Machine-learning estimates, not calculations

antiferrodistortive O3SrTi, lithium-beryllium pair (Li_i–Be_Ti) by ML-estimated HSE06 -> Eb for Be_Ti[0] + Li_i[+1] -> (Be_Ti-Li_i)[+1] (positive if bound) 0.56 eV
AlN, sulfur-rhenium pair (S_N–Re_Al) by surrogate HSE06 (remark: shallow levels aren't counted) -> E_CBM - E(+1/0) 1.83 eV
diamond cubic Si (Fd-3m), Al on Si's site next to Mg on Si's site by estimated HSE06 (remark: shallow levels aren't counted) -> E_CBM - E(0/−1) 0.75 eV
monoclinic O2Zr (P2_1/c, monoclinic), tellurium-strontium pair (Te_O–Sr_Zr) by ML-predicted HSE06 (remark: shallow levels aren't counted) -> E(0/−2) - E_VBM 2.41 eV
baddeleyite-type HfO2, beryllium-silver pair (Be_i–Ag_Hf) by estimated HSE06 (remark: shallow levels aren't counted) -> E(+2/+1) - E_VBM 0.28 eV
AsGa, Sn_i migration, q = +4 by ML-HSE06 -> migration barrier 2.1 eV
GaN, Ru_i migration, q = +1 by ML-r2SCAN -> migration barrier 1.12 eV
3C-CSi (F-43m, cubic), As_i migration, q = 0 by ML-r2SCAN -> migration barrier 1.64 eV
2H-S2W, tellurium-tin pair (Te_S–Sn_W) by ML-HSE06 (remark: shallow levels aren't counted) -> E_CBM - E(0/−1) 1.26 eV
alpha-quartz O2Si (P3_221, trigonal), sodium-calcium pair (Na_i–Ca_Si) by ML-predicted HSE06 (remark: shallow levels aren't counted) -> E(0/−1) - E_VBM 2.22 eV
beta-N4Si3, zinc-lanthanum pair (Zn_Si–La_Si) by ML-HSE06 (remark: shallow levels aren't counted) -> E(0/−1) - E_VBM 1.05 eV
MgO, vacancy-yttrium pair (v_O–Y_Mg) by estimated HSE06 -> Eb for EF at the CBM (positive if bound) 0.95 eV
CdTe, diffusion of cadmium-site calcium via cadmium vacancies, q = -2 by ML-HSE06 -> migration barrier 1.53 eV
zircon-type O4SiZr (I4_1/amd, tetragonal), diffusion of oxygen-site bromine via oxygen vacancies, q = +1 by ML-estimated r2SCAN -> migration barrier 4.03 eV
α-quartz GeO2, tin-cadmium pair (Sn_Ge–Cd_Ge) by ML-estimated HSE06 -> Eb for neutral defects (positive if bound) 0.32 eV
β-Ga2O3 (C2/m, monoclinic), sodium-hafnium pair (Na_Ga–Hf_Ga) by ML-estimated HSE06 -> Eb for EF at midgap (positive if bound) 1.02 eV
cubic Y2O3 (Ia-3), Ca on Y's site next to Ni on Y's site by ML-estimated HSE06 -> Eb for Ca_Y[−1] + Ni_Y[−1] -> (Ca_Y-Ni_Y)[−2] (positive if bound) -0.07 eV
HfZrO4 (Pc), B on Hf's site next to a vacancy of Hf, an ordered alloy by ML-predicted HSE06 (remark: shallow levels aren't counted) -> E(−2/−3) - E_VBM 1.88 eV
sapphire (Al2O3), manganese-silver pair (Mn_Al–Ag_Al) by ML-estimated HSE06 -> Eb for neutral defects (positive if bound) 1.98 eV
NTi, diffusion of nitrogen-site barium via nitrogen vacancies by ML-predicted r2SCAN -> migration barrier 3.69 eV
InP, chromium-carbon pair (Cr_i–C_P) by ML-HSE06 -> Eb for EF at the CBM (positive if bound) 0.39 eV
hexagonal La2O3 (P-3m1, trigonal), diffusion of lanthanum-site copper via lanthanum vacancies, q = -4 by ML-predicted HSE06 -> migration barrier 1.61 eV
Si2N2O (Cmc21), Al on Si's site next to W on Si's site by ML-estimated HSE06 -> Eb for EF at midgap (positive if bound) 0.5 eV
anatase O2Ti, tellurium-gallium pair (Te_O–Ga_Ti) by ML-estimated HSE06 (remark: shallow levels aren't counted) -> E(+7/+5) - E_VBM 1.01 eV
cuprite Cu2O (Pn-3m, cubic), Ar_i migration, q = 0 by estimated r2SCAN -> migration barrier 0.29 eV
c-BN, defect pair of a Fe-for-B substitution and a Zn-for-B substitution by ML-HSE06 -> Eb for Fe_B[−1] + Zn_B[−1] -> (Fe_B-Zn_B)[−2] (positive if bound) -0.6 eV
OZn, nitrogen-nitrogen pair (N_i–N_O) by surrogate HSE06 (remark: shallow levels aren't counted) -> E(+2/+1) - E_VBM 0.9 eV
bixbyite In2O3, nitrogen-bromine pair (N_i–Br_O) by ML-estimated HSE06 -> Eb for neutral defects (positive if bound) 0.79 eV
molybdenite (MoS2) (P6_3/mmc, hexagonal), yttrium-tungsten pair (Y_Mo–W_Mo) by ML-estimated HSE06 -> Eb for EF at the VBM (positive if bound) -0.04 eV